trigonal Y2GeCl2 (space group #164), (10-12) surface / ML-r2SCAN+rVV10 / ionization potential: 4.14 eV
rhombohedral SnBaTe2 (space group #166), (10-14) surface / ML-r²SCAN / ionization potential: 4.27 eV
orthorhombic NbBi3O7 (space group #63), (010) surface / ML-r²SCAN / ionization potential: 4.82 eV
trigonal BaYO4B (space group #152), (02-21) surface / ML-r²SCAN / ionization potential: 4.91 eV
Ba2HfO4 (space group I4/mmm), (100) surface / ML-r²SCAN / ionization potential: 4.01 eV
tetragonal SnGaAgSe4 (space group #82), (100) surface / ML-r2SCAN+rVV10 / ionization potential: 5.98 eV
rhombohedral AsF3 (trifluoroarsine) (space group #160), (0001) surface / ML-r2SCAN+rVV10 / ionization potential: 8.14 eV
MgIr2O4 (space group Fd-3m), (100) surface / ML-r2SCAN+rVV10 / ionization potential: 4.31 eV
orthorhombic AlZnCOF6 (space group #52), (010) surface / ML-r²SCAN / ionization potential: 8.41 eV
monoclinic ordered Ga1.5Al0.5S3 (space group #11), (100) surface / ML-r²SCAN / ionization potential: 6.45 eV
monoclinic Nb3Sc9Pr6Cs2O31 (space group #4), (102) surface / ML-r²SCAN (remark: 4f levels left out) / ionization potential: 5.32 eV
orthorhombic MgNaRbP2O7 (space group #33), (120) surface / ML-r2SCAN+rVV10 / ionization potential: 5.62 eV
AgSbSiS4 (space group I-4), (100) surface / ML-r²SCAN / ionization potential: 6.22 eV
BeZn3O4 (space group R3m), (11-20) surface / ML-r²SCAN / ionization potential: 6.12 eV
LiIn2AsTe2 (space group Imm2), (010) surface / ML-r2SCAN+rVV10 / ionization potential: 5.28 eV
CaLa2S2Br4 (space group I4/mmm), (001) surface / ML-r²SCAN / ionization potential: 6.71 eV